Estimates from a network trained on simulations for real and hypothetical materials (not calculations).

Hf [P6/mmm, #191], Pt in dilute solid solution by ML-DFT (r2SCAN) → solution energy E_sol (elemental solute reference) -1.02 eV
Ni₃NbP₃ [Amm2, #38] by ML-r2SCAN+rVV10 → predicted energy gap 0.00 eV
Im-3m Ta(110) on P63/mmc SrCuAs(11-20), fit 3 by ML-r2SCAN+rVV10 with HSE06 band edges (remark: this method failed a lab check) → Φ_Bn 0.28 eV
GaZn₂SbN₄ [I4̄, #82], N self-interstitial (Nᵢ) by ML-r2SCAN with HSE06 band edges (remark: further charges may be stable) → (0/-1) defect level above the top of the valence band 2.02 eV
Ga₄Co₈Fe₃Cr [R3̄m, #166] by ML-DFT (r2SCAN) → formation energy -0.19 eV per atom
β-Ga₂O₃(001) with a MoAl₅ overlayer by ML-DFT (r2SCAN) → interface energy -2.51 J/m^2
P42/nmc ZrO2(100) on F-43m ZnTe(110) by ML-r2SCAN+rVV10 with HSE06 band edges → valence-band edge of ZrO₂ above that of ZnTe -3.21 eV
TiAlScBeO₆ [P2₁/c, #14], at 300 K by ML-DFT (r2SCAN) → lattice thermal conductivity κ_pure of isotopically pure material 8.5 W/m-K
Be₂Ti₇Ca₁₄TeSe₂₉ [C2/c, #15], vacant Ti site (VTi), in the growth that favours it most by ML-r2SCAN with HSE06 band edges (remark: further charges may be stable) → defect formation energy at mid-gap 1.74 eV
glassy 29.1La₂O₃-42.4HfO₂-25.2ZrO₂-3.3B₂O₃ (mol%) by ML-r2SCAN+rVV10 (remark: a learned potential made the glass) → tensile modulus 104 GPa
CoPd₃O₆ [R3̄, #148], (011̄8)-oriented surface by ML-DFT (r2SCAN) → work function Φ 5.98 eV
SnBiF₅ [Cm, #8] by ML-r2SCAN and HSE06 → static k value 25.0